Machine-learning estimates, not calculations

## orthorhombic perovskite NdGaO$_{3}$(100) on a hexagonal GaN(11$\bar{2}$0) substrate
surrogate r²SCAN+rVV10 results
work of separation per unit area: 1.99 J/m2

## orthorhombic IrSi(010) on an orthorhombic Cu$_{3}$Sn(001) substrate
surrogate r²SCAN+rVV10 results
work of separation per unit area: 2.41 J/m2

## cubic BaSnO$_{3}$(110) on a tetragonal AgAlS$_{2}$(101) substrate
surrogate r²SCAN+rVV10 results
work of separation per unit area: 1.04 J/m2

## cubic Sc$_{3}$InN(100) on a cubic BaF$_{2}$(111) substrate
surrogate r²SCAN+rVV10 results
remark: this method failed a lab check: work of separation
work of separation per unit area: 0.91 J/m2

## P4bm Ba2TiSi2O8(100) on P-6m2 GaSe(0001)
surrogate r²SCAN+rVV10 results
work of separation per unit area: 0.26 J/m2

## rhombohedral Bi$_{4}$Se$_{3}$(0001) on a hexagonal CuS(0001) substrate
surrogate r²SCAN+rVV10 results
work of separation per unit area: 0.69 J/m2

## Pm-3m SrTiO3(110) on F-43m InSb(110)
surrogate r²SCAN+rVV10 results
work of separation per unit area: 0.55 J/m2

## Pu2C3-type Y$_{2}$C$_{3}$(110) on a cubic CaS(100) substrate
surrogate r²SCAN+rVV10 results
remark: this method failed a lab check: work of separation
work of separation per unit area: 1.03 J/m2